Estimates, from a fitted model

# ML-estimated ε_0
Te0.73Se0.27 is 32.1
Se11Sr8TeZr2 is 16.9
KAgMoO4 is 7.7
Fe3RhO6 (R-3, No. 148) is 19.4
Bi0.1P0.9 (Cmce, No. 64) is 16.8
PbBrCl is 35.6
Hf0.99Ti0.01N1.2 is 36.7
Mn2Al2Sn2O9 is 10.9